Predictions of a model fitted to DFT:

tetragonal La3Y3Sc4Ga4S6 (P4mm, tetragonal) was studied in ML-r2SCAN, where its average linear thermal expansivity at T = 300 K equals 11.0 ×10⁻⁶ K⁻¹.